At the ML-r2SCAN+rVV10 level, BaSrCuGa in R3m, rhombohedral shows a ρλ product along the best axis of 24.8 ×10⁻¹⁶ Ω m².

According to ML-DFT-r2SCAN, Sr2ZnTl2Sn in Cm has a ρλ product along the best axis of 50.7 ×10⁻¹⁶ Ω m².

At the ML-DFT-r2SCAN level, La5ZnGa5 in P-6m2 shows a ρλ product along the best axis of 28.6 ×10⁻¹⁶ Ω m².

According to ML-DFT-r2SCAN, Nb5GaB8Pt12 in C2, monoclinic has a ρλ product along the best axis of 17.8 ×10⁻¹⁶ Ω m².

At the ML-DFT-r2SCAN level, Rh2FePt in P4/mmm, tetragonal shows a ρλ product along the best axis of 7.4 ×10⁻¹⁶ Ω m².

According to ML-DFT-r2SCAN, Mg2NiSn2 in I41/amd, tetragonal has a ρλ product along the best axis of 13.5 ×10⁻¹⁶ Ω m².

According to ML-DFT-r2SCAN, MgCu3Pt2 in P21/m has a ρλ product along the best axis of 10.8 ×10⁻¹⁶ Ω m².

At the ML-DFT-r2SCAN level, LaRhMg6 in P4/mmm, tetragonal shows a ρλ product along the best axis of 15.3 ×10⁻¹⁶ Ω m².

At the ML-DFT-r2SCAN level, La2Mg4CuAg in Amm2, orthorhombic shows a ρλ product along the best axis of 15.8 ×10⁻¹⁶ Ω m².

At the ML-DFT-r2SCAN level, Ti2PdCu2 in P4/nmm, tetragonal shows a ρλ product along the best axis of 14.2 ×10⁻¹⁶ Ω m².

At the ML-r2SCAN+rVV10 level, Te2GaGeAs in P21/m, monoclinic shows a ρλ product along the best axis of 71 ×10⁻¹⁶ Ω m².

At the ML-DFT-r2SCAN level, Ce3Rh5Si in Imma, orthorhombic shows a ρλ product along the best axis of 19.9 ×10⁻¹⁶ Ω m².